# Surrogate-model predictions for real and hypothetical materials (not first-principles results)

* amorphous Co78P11Li11 oxide: ML-r²SCAN+rVV10 (remark: a learned potential made the glass) mass density ρ_m 4.76 g/cc
* Al6Ba4In15Sr8 (space group P2/m, monoclinic): ML-r²SCAN predicted VBM–CBM gap 0.00 eV
* SrAu2Al2 (space group P4/nmm): ML-r²SCAN bare plasma frequency ω_pl 5.06 eV
* β-Al0.25In0.5Ga1.25O3/β-Ga1.75Al0.25O3 heterostructure, (001) orientation, at the in-plane lattice constant of β-Ga2O3: an ML model of a dielectric-dependent hybrid with spin–orbit coupling (remark: this method failed a lab check) VBO (first layer − the second layer) 0.18 eV
* HfN2V (space group R-3m, rhombohedral): ML-r²SCAN B_0 245 GPa
* Ge0.1Si0.9O2/InGaP2 stack: ML-r²SCAN with hybrid band edges (remark: a learned potential made the glass; this method failed a lab check) ΔE_c (barrier for electrons) 3.41 eV
* Na5Si5Se4As (space group Pnma), (101) surface: an ML model of the study of adsorption in HSE06+D4 (starting from r²SCAN's structures) energy of adsorption of chlorine from D4-corrected HSE06 -1.26 eV
* Mo2N5Y (space group Cmm2, orthorhombic), neutral V(N), nitrogen-rich environment: ML-r²SCAN formation enthalpy 0.67 eV
* AgO2Rh (space group R-3m, rhombohedral), Mg(i), in the growth environment that most promotes this defect: ML-r²SCAN with HSE06 band edges (remark: further charges may be stable) defect formation energy E^f for a mid-gap Fermi level 4.48 eV
* Cr2GeRh4W (space group Cm, monoclinic): ML-PBEsol intrinsic resistivity at 300 K 77 micro-ohm cm
* In21Lu4Pd10 (space group C2/m, monoclinic): ML-r²SCAN formation energy -0.55 eV atom⁻¹
* monolayer Bi2Se3 on WSi2(110): ML-r²SCAN+rVV10 work per unit area to rigidly separate the interface 1.46 J/m²